Estimated by a model fitted to DFT

| Compound | Space group | System | Functional | Remark | Result |
|---|---|---|---|---|---|
| monoclinic HfO2 | P21/c | complex formed by a rhenium substitutional on hafnium and an arsenic substitutional on oxygen | surrogate hybrid DFT (HSE06) | shallow levels aren't counted | transition level below conduction band (+6/+4) 4.29 eV |
| alpha-Al2O3 | R-3c | Be on Al's site next to Ti on Al's site | estimated hybrid DFT (HSE06) | shallow levels aren't counted | transition level above valence band (+1/0) 0.69 eV |